| crystal | symmetry | system | theory | remark | result |
|---|---|---|---|---|---|
| ordered Zn4CoTe0.625S4.375 | Pmm2 | - | ML-DFT-r2SCAN | - | mean lattice thermal conductivity with one isotope of each element at 300 K by the Boltzmann equation in r2SCAN 12.5 W/(m K) |
| Ga3Pt | I4/mmm | (101) face | ML-DFT-r2SCAN | - | work function 4.31 eV |
| C5H14As2Te7Se2V | P21 | - | ML-r²SCAN+rVV10 | - | formation energy -0.14 eV/atom |
| Ir2O6Sc | Cmmm | (010) face | ML-DFT-r2SCAN | - | surface energy 0.98 J/m2 |
| cubic Si(100)/rhombohedral TeO3(01-12) heterojunction, coincidence cell 2 | - | - | ML-r²SCAN+rVV10 with HSE06 band edges | - | valence offset (film less substrate) 2.66 eV |
| Hf5N4Y5 | P-3m1 | - | ML-DFT-r2SCAN | - | shear modulus 63 GPa |
| La (lanthanum) | P63/mmc | single iron impurity atom | ML-DFT-r2SCAN | - | heat of solution from its element 1.13 eV |
| Sc2NH3 | Pn-3m | - | ML-DFT-r2SCAN | - | shear modulus 89 GPa |
| GeMnNb14 | Fmmm | - | ML-DFT-r2SCAN | - | plasma frequency 3.76 eV |
| Na3LiTi2Cd2Se8 | I-42m | - | ML-r²SCAN+rVV10 | - | shear modulus 7.4 GPa |
| CMg4N4 | Pnma | - | ML-DFT-r2SCAN | - | bulk modulus 104 GPa |
| F6SrTa | Pbca | - | ML-DFT-r2SCAN | - | static dielectric constant 7.3 |
| cubic LaRu2(100) with a cubic BaF2(111) overlayer | - | - | ML-r²SCAN+rVV10 | this method failed a lab check | work of separation 0.85 J/m² |
| Eu2LuS3 | P-3m1 | - | ML-DFT-r2SCAN | - | bulk modulus 69 GPa |
| Rb4PoSe | P4/mmm | (110) surface, from the bulk band edges | ML-DFT-HSE06 | - | ionization energy 3.77 eV |
| Ge6LiRh3 | P-3m1 | (0001) face | ML-DFT-r2SCAN | - | surface energy 0.52 J/m2 |
| Mg2Y13 | P-1 | (001) face | ML-RPBE | - | adsorption energy of S by RPBE -3.73 eV |
| SrAgTeF | P4/nmm | (001) surface, from the bulk band edges | ML-DFT-HSE06 | - | ionization energy 5.32 eV |
| TiP2 (titanium diphosphide) | Pnma | (110) face | ML-r²SCAN+rVV10 | - | work function 4.65 eV |
| CuRhTe4 | P42/mmc | - | ML-DFT-r2SCAN | - | bulk modulus 68 GPa |
| LaLu3S6 | P21/m | - | ML-r²SCAN and PBEsol | - | static dielectric constant 16.5 |
| β-Al0.25In0.25Ga1.5O3–β-(AlxGa1−x)2O3 (x = 0.625) heterointerface on β-Ga2O3(001) | - | - | an ML model of a dielectric-dependent hybrid with spin–orbit coupling | this method failed a lab check | electron barrier from the first layer into the second 1.08 eV |
| InK2O6Pu | Fm-3m | - | ML-r²SCAN, quasi-harmonic to first order | - | mean linear thermal expansion at 300 K by r2SCAN 11.2 10⁻⁶/K |
| 1L Bi2Se3 in contact with Mo(110) | - | - | ML-r²SCAN+rVV10 with HSE06 band edges | this method failed a lab check | electron barrier -0.48 eV |